Estimates from a network trained on simulations (not simulated directly).

Task: estimate the ML-r²SCAN+U result for MnIn2MoO8 [Cmmm].
Answer: maximum sphere-projected spin moment 2.63 μ_B

Q: What does ML-r²SCAN+rVV10 give for Mn(CN₂)F [Cmcm]?
A: The maximum sphere-projected spin moment is 4.03 μ_B.

Q: What does ML-r²SCAN+rVV10 give for RbLi₂CuSe₂ [I4/mmm]?
A: The maximum sphere-projected spin moment is 0.69 μ_B.

Task: estimate the ML-r²SCAN+U result for Co2Ti3Nb(AsO4)6 [R3].
Answer: maximum sphere-projected spin moment 2.72 μ_B